monoclinic W2Cr3O15 (001) (space group #4) by ML-r2SCAN+U+rVV10 => valence band maximum below the vacuum level 8.79 eV